# Values estimated by a neural network for possibly hypothetical materials (not simulated directly)

When Ba$_8$RhAuO$_{12}$ (R$\bar{3}$c, No. 167) is calculated with ML-HSE06 hybrid DFT, the estimated VBM–CBM gap is 1.67 eV.
We ran ML-HSE06 hybrid DFT on Si$_2$V$_6$O$_{19}$ (I4/m, No. 87) and found that its estimated VBM–CBM gap is 2.51 eV.
When SnSb$_4$Se$_8$ (C2, No. 5) is calculated with ML-HSE06 hybrid DFT, the estimated VBM–CBM gap is 0.76 eV.
We ran ML-HSE06 hybrid DFT on Na$_2$Ga$_2$Se$_7$S$_5$ (P2/c, No. 13) and found that its estimated VBM–CBM gap is 2.31 eV.